Machine-learning estimates, not calculations

Formula, Symmetry, Case, Theory, Remark, Transition level ε(-2/-3) measured from the VBM [eV]
monoclinic HfO2, "P2_1/c, No. 14", Be–Li complex (Be(Hf)–Li(Hf)), surrogate HSE06, shallow levels aren't counted, 1.88